Crystal & Theory & Remark & Work of interfacial separation [J/m2] \\
\hline
I41md NbAs(001) on F-43m YNiSb(100) & ML-r2SCAN+rVV10 & this method failed a lab check & 3.05 \\